Predictions of a model fitted to DFT for possibly hypothetical materials (not simulated directly).

Within ML-DFT (r2SCAN), Ce6P2S3 in No. 12 is found to have an absorption of a small sphere in water (700 to 1350 nm) of 12 μm²/μm³.
ThNi2Ge2 in No. 139 was studied in ML-DFT (r2SCAN), where its absorption of a small sphere in water (700 to 1350 nm) equals 8.4 μm²/μm³.
Within ML-DFT (r2SCAN), Pt8PTe7 in No. 115 is found to have an absorption of a small sphere in water (700 to 1350 nm) of 4.3 μm²/μm³.
UGeSe in No. 139 was studied in ML-DFT (r2SCAN), where its absorption of a small sphere in water (700 to 1350 nm) equals 6.6 μm²/μm³.
Within ML-DFT (r2SCAN), AgSeF6 in No. 149 is found to have an absorption of a small sphere in water (700 to 1350 nm) of 23 μm²/μm³.
Within ML-DFT (r2SCAN), Pd6In2Sn3B2 in No. 189 is found to have an absorption of a small sphere in water (700 to 1350 nm) of 4.7 μm²/μm³.
Within ML-DFT (r2SCAN), PdRh6Sb4 in No. 187 is found to have an absorption of a small sphere in water (700 to 1350 nm) of 5.1 μm²/μm³.
NiPd2In in Pmma was studied in ML-DFT (r2SCAN), where its absorption of a small sphere in water (700 to 1350 nm) equals 4.2 μm²/μm³.